# Surrogate-model predictions

1. Mg2HgTe3 (P3_1), Mg diffusion via vacancies, ion charge: 2, path: the easiest: ML-HSE06 on a learned potential's paths E_mig 0.74 eV
2. AgZn2BO4 (I-42m), B diffusion via vacancies, ion charge: 3, path: the easiest: ML-r²SCAN on a learned potential's paths E_mig 2.47 eV